{"formula": "HfO2(110) (Fm-3m)/BaZrO3(100) (Pm-3m)", "xc": "ML-r²SCAN+rVV10 with HSE06 band edges", "VBO (film − the substrate) [eV]": 0.07}
{"formula": "BaO2H2(10-1) (P21/c) grown on TiC(100) (Fm-3m)", "xc": "ML-r²SCAN+rVV10", "remark": "this method failed a lab check", "work of separation [J/m²]": 0.89}
{"formula": "AuHf2TiO5", "sg": "Pmma", "xc": "ML-r2SCAN", "estimated energy band gap [eV]": 0.00}
{"formula": "Mg7Al3B14C15", "sg": "Cm, no. 8", "xc": "ML-r²SCAN+rVV10", "E_f [eV/atom]": -0.19}
{"formula": "TiS3", "sg": "P21/m", "case": "La on S's site", "xc": "ML-HSE06", "remark": "further charges may be stable", "(0/+1) charge transition level above the VBM [eV]": 0.90}
{"formula": "Sr2Ag2AsP", "sg": "P-6m2, no. 187", "case": "at T = 300 K", "xc": "ML-r²SCAN+rVV10", "monoisotopic lattice thermal conductivity [W/m-K]": 2.61}
{"formula": "glassy Ga–Te–Se (15 at.% Ga, 31 at.% Te and 54 at.% Se)", "xc": "ML-r²SCAN with HSE06's shift", "remark": "a learned potential made the glass; this method failed a lab check", "estimated Tauc gap energy ET [eV]": 0.89}
{"formula": "As4S3", "sg": "Pnma", "xc": "ML-r²SCAN+rVV10", "hole effective mass mh* [mₑ]": 2.17}
{"formula": "AuSn(0001) (P63/mmc) contact to InGaSb2(100) (P-4m2) [zincblende (110)]", "xc": "ML-r²SCAN+rVV10 with HSE06 band edges", "remark": "this method failed a lab check", "Schottky barrier height for electrons [eV]": 0.08}
{"formula": "Ni14SnSb", "sg": "P4/mmm, no. 123", "case": "(001) surface", "xc": "ML-r²SCAN+rVV10", "surface energy σ [J/m²]": 1.86}
{"formula": "Cu with N in solid solution (800 K)", "xc": "ML-r2SCAN", "grain-boundary segregation free energy ΔG_seg [eV]": -0.57}
{"formula": "glassy Ge–Sb–Te (37 at.% Ge, 23 at.% Sb and 40 at.% Te)", "xc": "ML-r²SCAN with HSE06's shift", "remark": "a learned potential made the glass; this method failed a lab check", "estimated Tauc gap energy ET [eV]": 0.34}
{"formula": "amorphous Sm0.5Mg0.5O0.76N0.33 on top of GaN", "xc": "ML-r²SCAN with hybrid band edges", "remark": "a learned potential made the glass; this method failed a lab check; 4f levels left out", "CBO (insulator − the semiconductor) [eV]": 0.53}
{"formula": "amorphous SiO1.71N0.19 on top of 3C-SiC", "xc": "ML-r²SCAN with hybrid band edges", "remark": "a learned potential made the glass; this method failed a lab check", "CBO (insulator − the semiconductor) [eV]": 3.68}
{"formula": "Cs2SrAg2PdF12", "sg": "Cm", "xc": "ML-PBEsol+U", "total (electronic + ionic) dielectric constant": 7.7}
{"formula": "BaNb2O6", "sg": "P63/mcm, no. 193", "xc": "ML-HSE06", "clamped-ion dielectric permittivity ε(∞)": 3.71}